Surrogate-model predictions

Calculations on cadmium (0001) on an Y-ended yttrium diboride (11−21) (aluminium diboride type) substrate with surrogate r²SCAN+rVV10 (remark: this method has passed no lab check, and failed one on pairs that react) yield a separation work of 1.61 J/m^2.
With surrogate r²SCAN+rVV10, we obtain for a fcc cobalt (100)/skutterudite iridium triantimonide (110) stack (remark: this method failed a lab check: work of separation) an ideal work of separation (W_sep) of 2.78 J/m^2.
Calculations on a fcc platinum (100)/orthorhombic niobium monoboride (010) stack with surrogate r²SCAN+rVV10 yield an ideal work of separation (W_sep) of 5.86 J/m^2.
Calculations on a C49 zirconium disilicide (010)/cubic zirconia (110) stack with surrogate r²SCAN+rVV10 (remark: this method failed a lab check: work of separation) yield an ideal work of separation (W_sep) of 2.02 J/m^2.
Calculations on Al(001) on C(110) (diamond structure) with surrogate r²SCAN+rVV10 (remark: this method failed its lab check) yield a separation work of 4.17 J/m^2.
With surrogate r²SCAN+rVV10, we obtain for Im-3m Ta(110) on Pmn21 Ag3PS4(100) (remark: this method failed a lab check: work of separation) an ideal work of separation (W_sep) of 2.94 J/m^2.
With surrogate r²SCAN+rVV10, we obtain for a B2 YAg (111)/trigonal SrMg2As2 (0001) stack (remark: this method failed a lab check: work of separation) an ideal work of separation (W_sep) of 1.44 J/m^2.
Calculations on a tetragonal Mn2Au (001)/tetragonal barium titanate (100) stack with surrogate r²SCAN+rVV10 (remark: this method failed a lab check: work of separation) yield an ideal work of separation (W_sep) of 2 J/m^2.
With surrogate r²SCAN+rVV10, we obtain for Ni(111) on SrO(001) (rock salt structure) (remark: this method failed a lab check: a work of adhesion's change between two substrates) a separation work of 1.13 J/m^2.
With surrogate r²SCAN+rVV10, we obtain for a δ-UO3 (110)/tetragonal copper gallium telluride (110) stack an ideal work of separation (W_sep) of 0.92 J/m^2.
Calculations on a cubic PdCu3 (100)/rhombohedral nickel titanate (0001) stack with surrogate r²SCAN+rVV10 (remark: this method failed a lab check: work of separation) yield an ideal work of separation (W_sep) of 1.59 J/m^2.
With surrogate r²SCAN+rVV10, we obtain for Fm-3m Cu(111) on C2/c SnNb2O6(001) (remark: this method failed a lab check: work of separation) an ideal work of separation (W_sep) of 0.89 J/m^2.
Calculations on a hexagonal Nb3S4 (11-20)/tetragonal trinickel phosphide (110) stack with surrogate r²SCAN+rVV10 yield an ideal work of separation (W_sep) of 1.23 J/m^2.
With surrogate r²SCAN+rVV10, we obtain for P-6m2 TaN(11-20) on Fm-3m NaCl(110) (remark: this method failed a lab check: work of separation) an ideal work of separation (W_sep) of 0.69 J/m^2.
With surrogate r²SCAN+rVV10, we obtain for P63/mmc Ti3AlC2(0001) on P4/mbm Ta3B2(100) an ideal work of separation (W_sep) of 4.37 J/m^2.
Calculations on a tetragonal Ir3Si (101)/bcc tungsten (100) stack with surrogate r²SCAN+rVV10 yield an ideal work of separation (W_sep) of 5.7 J/m^2.
With surrogate r²SCAN+rVV10, we obtain for a sodalite-type tetracalcium trialuminate (100)/δ-ZnCl2 (010) stack an ideal work of separation (W_sep) of 0.78 J/m^2.
Calculations on an orthorhombic Pd2B (010)/cubic SiC2N4 (100) stack with surrogate r²SCAN+rVV10 (remark: this method failed a lab check: work of separation) yield an ideal work of separation (W_sep) of 1.04 J/m^2.
Calculations on a tetragonal Zr3Te (100)/tetragonal bismuth oxyiodide (001) stack with surrogate r²SCAN+rVV10 (remark: this method failed a lab check: work of separation) yield an ideal work of separation (W_sep) of 0.93 J/m^2.
Calculations on an orthorhombic iridium monosilicide (011)/tetragonal lanthanum oxyfluoride (001) stack with surrogate r²SCAN+rVV10 (remark: this method failed a lab check: work of separation) yield an ideal work of separation (W_sep) of 0.99 J/m^2.
Calculations on aluminum (001) on a molybdenum diboride (10−14) (rhombohedral molybdenum diboride type) substrate with surrogate r²SCAN+rVV10 (remark: this method has passed no lab check, and failed one on pairs that react) yield a separation work of 2.86 J/m^2.
Calculations on a cubic YIr2 (111)/trigonal hafnium ditelluride (0001) stack with surrogate r²SCAN+rVV10 yield an ideal work of separation (W_sep) of 1.72 J/m^2.
Calculations on a η′-Cu6Sn5 (100)/fcc aluminum (110) stack with surrogate r²SCAN+rVV10 yield an ideal work of separation (W_sep) of 1.62 J/m^2.
With surrogate r²SCAN+rVV10, we obtain for a L12 VRh3 (100)/orthorhombic iridium monosilicide (011) stack an ideal work of separation (W_sep) of 4.23 J/m^2.
With surrogate r²SCAN+rVV10, we obtain for an orthorhombic LiC (101)/fluorite calcium fluoride (111) stack an ideal work of separation (W_sep) of 0.42 J/m^2.
With surrogate r²SCAN+rVV10, we obtain for a hexagonal magnesium (10-10)/cubic MgAu (100) stack an ideal work of separation (W_sep) of 2.24 J/m^2.
Calculations on a hexagonal Nb3Se4 (10-10)/cubic carbon (110) stack with surrogate r²SCAN+rVV10 (remark: this method failed a lab check: work of separation) yield an ideal work of separation (W_sep) of 2.12 J/m^2.
Calculations on P-3m1 PtTe2(0001) on I-42d CuInSe2(110) with surrogate r²SCAN+rVV10 (remark: this method failed a lab check: work of separation) yield an ideal work of separation (W_sep) of 0.31 J/m^2.
With surrogate r²SCAN+rVV10, we obtain for a hexagonal chromium aluminum carbide (10-10)/hexagonal PtSn (10-10) stack an ideal work of separation (W_sep) of 1.67 J/m^2.
Calculations on a hexagonal ruthenium (0001)/rhombohedral Ba2NF (0001) stack with surrogate r²SCAN+rVV10 (remark: this method failed a lab check: work of separation) yield an ideal work of separation (W_sep) of 1.17 J/m^2.
With surrogate r²SCAN+rVV10, we obtain for a tetragonal CuBSe2 (110)/rhombohedral zirconium dichloride (0001) stack an ideal work of separation (W_sep) of 0.22 J/m^2.
Calculations on a cubic LaMg2 (111)/cubic Mo3Ga (111) stack with surrogate r²SCAN+rVV10 yield an ideal work of separation (W_sep) of 3.03 J/m^2.